SrRu₂Ge₂ (I4/mmm) was studied in ML-r2SCAN meta-GGA, where its mean linear thermal expansion at 300 K equals 9.2 ppm/K. Within ML-r2SCAN+U, ordered Ba₀.₅Ca₀.₅O (I4₁/acd) is found to have an energy of formation of -2.94 eV per atom. NbPd₅P (P4/mmm) was studied in ML-r2SCAN meta-GGA, where its estimated band gap equals 0.00 eV. The (001) surface plane of Cr₂MnSnN (P4/mmm) was studied in ML-DFT (PBEsol), where its surface energy equals 1.56 J/m².